Estimated by a model fitted to DFT

{"compound": "GaN", "system": "defect pair of fluorine replacing nitrogen and hafnium replacing gallium", "method": "ML-HSE06", "Eb (positive if bound) for p-type limit, EF = Ev [eV]": -1.07}
{"compound": "alpha-Al₂O₃", "space_group": "R-3c", "system": "defect pair of arsenic replacing aluminum and carbon replacing oxygen", "method": "estimated HSE06", "Eb (positive if bound) for neutral defects [eV]": 3.61}
{"compound": "baddeleyite (ZrO₂)", "system": "defect pair of gallium replacing zirconium and tungsten replacing zirconium", "method": "ML-HSE06", "Eb (positive if bound) for Ga(Zr) (q = -1) + W(Zr) (q = 0) -> (Ga(Zr)–W(Zr)) (q = -1) [eV]": 0.15}
{"compound": "ferroelectric orthorhombic HfO₂", "system": "defect pair of lithium replacing hafnium and interstitial carbon", "method": "ML-estimated HSE06", "Eb (positive if bound) for Li(Hf) (q = -3) + Cᵢ (q = +2) -> (Li(Hf)–Cᵢ) (q = -1) [eV]": 3}
{"compound": "InP", "system": "defect pair of arsenic replacing indium and cadmium replacing indium", "method": "ML-predicted HSE06", "Eb (positive if bound) for neutral defects [eV]": 1.28}
{"compound": "3C-SiC", "system": "defect pair of calcium replacing silicon and interstitial oxygen", "method": "estimated HSE06", "Eb (positive if bound) for Ca(Si) (q = 0) + Oᵢ (q = +1) -> (Ca(Si)–Oᵢ) (q = +1) [eV]": 1.56}
{"compound": "β-Ga2O3", "space_group": "C2/m", "system": "Hf on Ga's site next to Mo on Ga's site", "method": "ML-HSE06", "Eb (positive if bound) for EF = Ev + Eg/2 [eV]": -0.32}
{"compound": "AlN", "system": "defect pair of potassium replacing aluminum and yttrium replacing aluminum", "method": "surrogate HSE06", "Eb (positive if bound) for neutral defects [eV]": 0.3}
{"compound": "ZnO", "system": "defect pair of silver replacing zinc and tellurium replacing oxygen", "method": "ML-HSE06", "Eb (positive if bound) for Ag(Zn) (q = +1) + Te(O) (q = +2) + h⁺ -> (Ag(Zn)–Te(O)) (q = +4) [eV]": 1.47}
{"compound": "GaAs", "system": "defect pair of molybdenum replacing gallium and interstitial manganese", "method": "ML-predicted HSE06", "Eb (positive if bound) for neutral defects [eV]": 0.85}
{"compound": "ordered Hf₀.₅Zr₀.₅O₂", "space_group": "Pc", "system": "defect pair of interstitial cobalt and interstitial potassium, ordered arrangement of the alloy atoms", "method": "surrogate HSE06", "Eb (positive if bound) for neutral defects [eV]": 0.83}
{"compound": "hexagonal La₂O₃", "system": "defect pair of magnesium replacing lanthanum and yttrium replacing lanthanum", "method": "ML-predicted HSE06", "Eb (positive if bound) for neutral defects [eV]": 0.14}
{"compound": "alpha-quartz SiO₂", "system": "defect pair of boron replacing silicon and interstitial nitrogen", "method": "estimated HSE06", "Eb (positive if bound) for B(Si) (q = 0) + Nᵢ (q = +2) -> (B(Si)–Nᵢ) (q = +2) [eV]": 2.66}
{"compound": "ZrSiO₄", "space_group": "I4₁/amd", "system": "defect pair of calcium replacing zirconium and magnesium replacing silicon", "method": "ML-predicted HSE06", "Eb (positive if bound) for Ca(Zr) (q = -1) + Mg(Si) (q = 0) -> (Ca(Zr)–Mg(Si)) (q = -1) [eV]": 1.19}
{"compound": "C-type Y₂O₃", "system": "defect pair of sulfur replacing oxygen and interstitial nickel", "method": "surrogate HSE06", "Eb (positive if bound) for neutral defects [eV]": 0.49}
{"compound": "diamond cubic Si", "space_group": "Fd-3m", "system": "Se on Si's site next to interstitial Cu", "method": "ML-estimated HSE06", "Eb (positive if bound) for n-type limit, EF = Ec [eV]": 0.78}